Estimates for ideal, clean interfaces

Crystal, Method, Remark, Work of separation W_sep [J m-2]
Cu3Au (110) on Na (110), ML-r²SCAN+rVV10, -, 1.6
fcc Co (110) on ZrS (001), ML-r²SCAN+rVV10, -, 2.2
P4/nmm Ta2Se(001) on I4/mcm W5Si3(100), ML-r²SCAN+rVV10, -, 1.2
cubic TaN (100) on PaAs (100), ML-r²SCAN+rVV10, -, 1.8
WC (10-10) on RuO2 (100), ML-r²SCAN+rVV10, -, 2.5
ZrTe2 (0001) on NaLuS2 (0001), ML-r²SCAN+rVV10, this method failed a lab check: work of separation, 0.4
BaMg2P2 (0001) on TlInS2 (0001), ML-r²SCAN+rVV10, -, 0.3
CaMoO4 (001) on triclinic HfZrO4 (001) [baddeleyite (001)], ML-r²SCAN+rVV10, -, 2.3